Estimated by a model fitted to DFT

tetragonal RbN₃(001)/cubic KCl(100) interface
functional: ML-predicted r2SCAN+rVV10
work of separation (WoS): 0.28 J m-2

cubic LaSb(100)/tetragonal Ti₂N(111) interface
functional: ML-predicted r2SCAN+rVV10
work of separation (WoS): 2.01 J m-2

orthorhombic NiGe(101)/antifluorite Na₂O(111) interface
functional: ML-predicted r2SCAN+rVV10
remark: this method failed a lab check: work of separation
work of separation (WoS): 0.87 J m-2

hexagonal CrSb(0001)/hexagonal PtSb(101̄0) interface
functional: ML-predicted r2SCAN+rVV10
work of separation (WoS): 1.96 J m-2